Approximate values from a learned model for real and hypothetical materials (not calculations):

| Compound | Symmetry | Method | Result |
|---|---|---|---|
| SbTa5S8(010) slab | C2/m | ML-r2SCAN meta-GGA | isotropic surface stress f (tensile positive) 0.2 N/m |
| InSi2Ni2Rh2Au8 | P4/nmm | ML-r2SCAN meta-GGA | elastic modulus c44 38 GPa |